| Compound | Symmetry | Functional | Elastic constant (C11) [GPa] |
|---|---|---|---|
| tetragonal B2Co5Zr3 | P4/mbm, #127 | ML-r²SCAN | 321 |
| tetragonal Hf2Mg3Y | P4/mmm, #123 | ML-r²SCAN | 87 |
| trigonal Bi2CsPd2 | P32, #145 | ML-r2SCAN+rVV10 | 58 |
| tetragonal Ag5SrZn2 | I41/amd, #141 | ML-r²SCAN | 101 |
| tetragonal CrPd6Sn | P4/mmm, #123 | ML-r²SCAN | 209 |
| Be10H6Se12S5 | I-4 | ML-r2SCAN+rVV10 | 75 |
| orthorhombic O11Ta6 | Cmcm, #63 | ML-r2SCAN+U | 370 |
| orthorhombic CdClLaS2 | Pnma, #62 | ML-r²SCAN | 92 |
| tetragonal Dy14In8Ni14PdSb | P4/mbm, #127 | ML-r²SCAN | 139 |
| orthorhombic GaK2Li3O4 | Ibam, #72 | ML-r²SCAN | 124 |
| tetragonal GeMn9N4Ti2 | P4/nmm, #129 | ML-r²SCAN | 252 |
| orthorhombic CuHO5TiV | Pnma, #62 | ML-r²SCAN | 215 |
| rhombohedral As2MnSe4 | R-3m, #166 | ML-r2SCAN+rVV10 | 107 |
| tetragonal MgPt2Sc3 | P4/mmm, #123 | ML-r²SCAN | 149 |
| trigonal CPt2SSe | P3m1, #156 | ML-r2SCAN+rVV10 | 218 |
| BaLaSn4 | F-43m | ML-r²SCAN | 76 |
| tetragonal Co4Ga5Mn | P4/mmm, #123 | ML-r²SCAN | 208 |
| triclinic BBaBiS4 | P-1, #2 | ML-r²SCAN | 47 |
| trigonal Ga4Rh2Sc | P3, #143 | ML-r²SCAN | 188 |
| trigonal CaSn4Sr | P-3m1, #164 | ML-r²SCAN | 76 |
| orthorhombic B9CaGe3Ta15 | Fmmm, #69 | ML-r²SCAN | 440 |
| triclinic Ca5F14SSb2 | P-1, #2 | ML-r²SCAN | 97 |
| orthorhombic Au3Ba2Ga | Pmm2, #25 | ML-r²SCAN | 66 |
| orthorhombic CuGe3La2Rh2 | Amm2, #38 | ML-r²SCAN | 196 |
| tetragonal Al2CMn2Y | P4/mmm, #123 | ML-r²SCAN | 232 |
| monoclinic Co2GeTi2 | C2/c, #15 | ML-r²SCAN | 251 |
| Sc2BiBr | R-3m | ML-r²SCAN | 81 |
| Sm3Cd3Cu2Au | R-3m | ML-r²SCAN | 106 |
| Nb6Mn5Ru | Immm | ML-r²SCAN | 427 |
| hexagonal CsLuO8Pb3Te | P63/mmc, #194 | ML-r²SCAN | 127 |
| monoclinic InNbS | Cm, #8 | ML-r2SCAN+rVV10 and r2SCAN | 131 |
| rhombohedral Ca10La4O35V6 | R32, #155 | ML-r²SCAN | 132 |